Estimates, from a fitted model

Each compound, then its ML-estimated a lattice parameter [Å]
NbV0.32Fe1.68 (P6_3/mmc) 4.968
Mn0.91Co0.09NiGe (P6_3/mmc) 4.324
Cr3Cu0.93In0.07N0.83 (Pm-3m) 3.893
V1.1Se0.15Te1.85 (P-3m1) 4.133
BaSn0.95Mn0.05O3 (Pm-3m) 4.204
LiSi4As (I4/mcm) 7.60
Ho0.8Gd1.2Ni1.78Al (P4/mbm) 6.85
SmNi2H2 (P6/mmm) 3.960